Within ML-r²SCAN+rVV10, Pd(111) on a NiSi(210) substrate (remark: this method failed a lab check) is found to have a work of separation of 4.0 J/m².

Within ML-DFT (r2SCAN), the (011) face of Ru2Si in Fddd, no. 70 is found to have a work function of 4.7 eV.